1. crystalline OsRu/a-HfO<sub>2</sub>, with 2 O/nm² at the interface: ML-r²SCAN (remark: a learned potential made the glass) rigid work of separation 1.71 J m-2
2. Al<sub>3</sub>Cr/a-HfO<sub>2</sub>: ML-r²SCAN (remark: a learned potential made the glass) rigid work of separation 1.81 J m-2
3. Sc<sub>3</sub>Fe/a-HfSiO<sub>4</sub>: ML-r²SCAN (remark: a learned potential made the glass) rigid work of separation 3.09 J m-2
4. crystalline NbTaN<sub>2</sub>/a-ZrO<sub>2</sub>: ML-r²SCAN (remark: a learned potential made the glass) rigid work of separation 2.14 J m-2
5. Be<sub>3</sub>Cu/a-HfO<sub>2</sub>, with 4.5 O/nm² at the interface: ML-r²SCAN (remark: a learned potential made the glass) rigid work of separation 3.81 J m-2
6. crystalline Ta<sub>3</sub>Mo/a-SiO<sub>2</sub>: ML-r²SCAN (remark: a learned potential made the glass) rigid work of separation 2.40 J m-2
7. crystalline Nb<sub>3</sub>WC<sub>4</sub>/a-Al<sub>2</sub>O<sub>3</sub>, with 4.5 O/nm² at the interface: ML-r²SCAN (remark: a learned potential made the glass) rigid work of separation 2.15 J m-2
8. La<sub>3</sub>Au/a-HfO<sub>2</sub>, with 2 O/nm² at the interface: ML-r²SCAN (remark: a learned potential made the glass) rigid work of separation 3.49 J m-2
9. largely disordered LuPt/a-Al<sub>2</sub>O<sub>3</sub>: ML-r²SCAN (remark: a learned potential made the glass) rigid work of separation 3.54 J m-2
10. crystalline Os3Nb on amorphous HfO2: ML-r²SCAN (remark: a learned potential made the glass) rigid work of separation 2.72 J m-2
11. HfMn/a-ZrO<sub>2</sub>, with 4.5 O/nm² at the interface: ML-r²SCAN (remark: a learned potential made the glass) rigid work of separation 4.02 J m-2
12. crystalline Ti3Tl on amorphous HfO2 with 4.5 O/nm² between them: ML-r²SCAN (remark: a learned potential made the glass) rigid work of separation 3.48 J m-2